Machine-learning estimates, not calculations

We ran ML-predicted r2SCAN+rVV10 on cubic SrTl(110) covered by fluorite-type DyH2(110) and found that its work of separation is 1.01 J/m².

We ran ML-predicted r2SCAN+rVV10 on the Rh(111)/Sb2O3(100) (valentinite type) interface (remark: this method failed a lab check: a work of adhesion's change between two substrates) and found that its work of separation is 0.8 J/m².

We ran ML-predicted r2SCAN+rVV10 on monoclinic BiSe2(100) covered by cubic ScAl3(100) (remark: this method failed a lab check: work of separation) and found that its work of separation is 1.91 J/m².

When scheelite-type SrZnF4(001) covered by rhombohedral SmSI(0001) is calculated with ML-predicted r2SCAN+rVV10, the work of separation is 0.28 J/m².

When P4/mmm FePd(101) on P21 Te2O5(100) is calculated with ML-predicted r2SCAN+rVV10 (remark: this method failed a lab check: work of separation), the work of separation is 2.78 J/m².

When P21/m ZrTe3(001) on Pnma CaZrO3(001) is calculated with ML-predicted r2SCAN+rVV10 (remark: this method failed a lab check: work of separation), the work of separation is 0.43 J/m².

When tetragonal NbAs(103) covered by hexagonal MoC(10-10) is calculated with ML-predicted r2SCAN+rVV10, the work of separation is 2.4 J/m².

When cubic Nb3Pt(111) covered by C15 NdMg2(111) is calculated with ML-predicted r2SCAN+rVV10, the work of separation is 3.17 J/m².